Machine-learning estimates, not calculations

{"compound": "PtCoO₂(11-20) with a MgPd(100) overlayer", "method": "estimated r2SCAN+rVV10", "work of separation W_sep [J m-2]": 2.9}
{"compound": "barium peroxide (001) with a VIr₃(100) overlayer", "method": "estimated r2SCAN+rVV10", "remark": "this method failed a lab check: work of separation", "work of separation W_sep [J m-2]": 4.2}
{"compound": "Zr₅Te₄(100) with a zirconium tritelluride (10-1) overlayer", "method": "estimated r2SCAN+rVV10", "work of separation W_sep [J m-2]": 0.9}
{"compound": "magnesium silicide (110) with a LaPt₂(110) overlayer", "method": "estimated r2SCAN+rVV10", "remark": "this method failed a lab check: work of separation", "work of separation W_sep [J m-2]": 2.3}
{"compound": "niobium triselenide (001) with a tantalum nitride (10-11) [P-62m] overlayer", "method": "estimated r2SCAN+rVV10", "work of separation W_sep [J m-2]": 1.3}
{"compound": "osmium(0001) with a hexagonal niobium nitride (10-10) overlayer", "method": "estimated r2SCAN+rVV10", "work of separation W_sep [J m-2]": 3}
{"compound": "cobalt(II) fluoride (101) with a strontium bromide (100) overlayer", "method": "estimated r2SCAN+rVV10", "work of separation W_sep [J m-2]": 0.6}
{"compound": "Fd-3m ZrW2(110) on Fm-3m CoSi2(110)", "method": "estimated r2SCAN+rVV10", "work of separation W_sep [J m-2]": 5.2}
{"compound": "Ba₂ZnSb₂(011) with a Cu₃Au(110) overlayer", "method": "estimated r2SCAN+rVV10", "remark": "this method failed a lab check: work of separation", "work of separation W_sep [J m-2]": 1.8}
{"compound": "chromium(III) chloride (0001) with a TiRu(111) overlayer", "method": "estimated r2SCAN+rVV10", "remark": "this method failed a lab check: work of separation", "work of separation W_sep [J m-2]": 0.8}
{"compound": "Pm-3m HoMg(110) on P6/mmm YSi2(10-10)", "method": "estimated r2SCAN+rVV10", "work of separation W_sep [J m-2]": 2.3}
{"compound": "indium(I) iodide (111) with a copper germanium selenide (010) overlayer", "method": "estimated r2SCAN+rVV10", "work of separation W_sep [J m-2]": 0.4}
{"compound": "germanium selenide (001) with a Pd₃S(001) overlayer", "method": "estimated r2SCAN+rVV10", "remark": "this method failed a lab check: work of separation", "work of separation W_sep [J m-2]": 1.4}
{"compound": "P63/m Sr3GaN3(0001) on Fm-3m CaF2(111)", "method": "estimated r2SCAN+rVV10", "work of separation W_sep [J m-2]": 0.7}
{"compound": "copper diselenide (101) with an iridium(100) overlayer", "method": "estimated r2SCAN+rVV10", "work of separation W_sep [J m-2]": 3.1}
{"compound": "BaMg₂P₂(0001) with a trinickel phosphide (110) overlayer", "method": "estimated r2SCAN+rVV10", "remark": "this method failed a lab check: work of separation", "work of separation W_sep [J m-2]": 1.5}